Rough figures, taken from calculations and perturbed at random

[approximate r2SCAN] ZnO, substitutional F on the O sublattice diffusing with a O vacancy in the +3 charge state, wurtzite (remark: The guest and the vacancy have formal charges of one sign, so they may repel, and be kept together only by the definition; The lowest form's or the saddle's largest moves, in the smaller cell and then in HSE06, add up to over 0.8 Å, so HSE06's value is less sure): migration enthalpy (within the (0 0 1) plane) = 1.19 eV
[approximate r2SCAN] CoSi2 (Fm-3m), As_Si bound to a nearest-neighbour Si vacancy, fluorite-type: migration barrier (in all three dimensions) = 2.43 eV
[approximate r2SCAN] ZnS, Cu interstitial with charge +1, zinc-blende: energy barrier for diffusion (excluding formation) (in all three dimensions) = 1.08 eV
[approximate HSE06] Al2O3 (R-3c), H(i)^+1, corundum: diffusion barrier (in all three dimensions) = 1.35 eV
[approximate HSE06] SnO, Ag atom at an interstitial site in charge state +1, tetragonal: energy barrier for diffusion (excluding formation) (within the (0 0 1) plane) = 0.42 eV
[approximate r2SCAN] MgO, He in interstitial configuration in charge state 0, rock-salt: kinetic barrier to long-range diffusion (in all three dimensions) = 0.86 eV
[approximate r2SCAN] Au (Fm-3m), interstitial B atom, fcc: migration barrier (in all three dimensions) = 0.42 eV
[approximate r2SCAN] AlAs, Be on interstitial sites in charge state +2, zinc-blende: hopping barrier for long-range diffusion (in all three dimensions) = 1.35 eV
[approximate r2SCAN] anatase TiO2, vanadium hopping between interstitial positions, net charge +5: migration barrier for 3D diffusion = 1.41 eV
[approximate r2SCAN] Mo (Im-3m), tungsten migration by the vacancy mechanism, bcc, on Mo's site, paired with a vacancy of Mo: rate-limiting migration barrier (in all three dimensions) = 1.87 eV
[approximate r2SCAN] Si (Fd-3m), migration of interstitial Mg, diamond-cubic, charge +2: kinetic barrier to long-range diffusion (in all three dimensions) = 1.41 eV
[approximate r2SCAN] bcc Nb, Ga_Nb with a neighbouring V_Nb: migration barrier (in all three dimensions) = 0.98 eV